Ba4CuO12W2Y (P4/mmm) was studied in ML-r²SCAN, where its average electron effective mass equals 1.0 m₀.